README: all listed values are machine-learned estimates of what the stated method would give and should not be cited as calculations or measurements. Some random noise has been added.

The dopant segregation energy that surrogate r2SCAN assigns to Sn occupying one Si site at the interface that Si(110) forms with TiB (remark: an idealized interface) is 0.14 eV.
For an interstitial Sc atom and H on the O sublattice side by side in CeO2, the surrogate HSE06 binding energy (neutral pair relative to its separate neutral parts, positive if bound) is 2.1 eV.
Result for one S atom in an interstitial position where ZrGe meets Si(111) (remark: an idealized interface), surrogate r2SCAN level, interfacial segregation energy: about -2.19 eV.
The surrogate HSE06 functional places the total complex binding energy (summed formation energies of the neutral constituents minus that of the neutral cluster) for a monovacancy with one Al and three Te substituted in its first shell in Si at about 9.6 eV.
The surrogate HSE06 number for the neutral-pair binding energy (positive when the pair is more stable than its separate neutral parts) of one Cu atom in an interstitial position and As occupying one Ge site on neighbouring sites in SiGe, ordered as zinc blende (the real alloy is random) is -0.1 eV.
The total binding energy (fully separated minus clustered, neutral charge states throughout) for a complex of one vacancy and one P and one Te on adjoining lattice sites in Ge (Fd-3m), according to surrogate HSE06, is about 3.91 eV.
At the surrogate HSE06 level, the interstitial detachment energy (cost of moving the added interstitial far from the cluster, all species neutral) for a vacant site bordered by three Ge in substitutional positions in Si (Fd-3m) after capturing an extra Zn atom between lattice sites is about 5.2 eV.
